Sr<sub>2</sub>PdGa<sub>4</sub>Ge<sub>3</sub> (space group P-4m2) / ML-r2SCAN meta-GGA / Q<sub>LSP</sub> (−ε′/ε″) at 633 nm 0.12
Sr2Cu3CoBi4 (space group P-4m2) / ML-r2SCAN meta-GGA / Q<sub>LSP</sub> (−ε′/ε″) at 633 nm 0.02
CaLaIn<sub>2</sub>S<sub>4</sub> (space group P2/m) / ML-r2SCAN meta-GGA / Q<sub>LSP</sub> (−ε′/ε″) at 633 nm 0.00
VGa<sub>12</sub>Rh<sub>6</sub> (space group R-3) / ML-r2SCAN meta-GGA / Q<sub>LSP</sub> (−ε′/ε″) at 633 nm 0.01